Learned estimates of DFT results (not first-principles results):

Sc6Rh2Zn (Immm), (101) surface by ML-DFT (r2SCAN) -> WF 3.75 eV
Ga4AlLaO9 (C2/c) by ML-DFT (r2SCAN) -> low-frequency dielectric constant 14.3